# Neural-network predictions (not simulated directly)

ML-r²SCAN run on As₂La₃Se [Immm] finished: electron-phonon resistivity at 300 K = 21 μΩ cm
ML-r²SCAN+rVV10 run on InSc₃Se [Pnma], (203) facet finished: surface energy σ = 1.3 J/m2